La<sub>8</sub>Ni<sub>2</sub>MoIr<sub>5</sub>Pd [Imm2, #44] by ML-DFT-r2SCAN -> elastic constant (C33) 118 GPa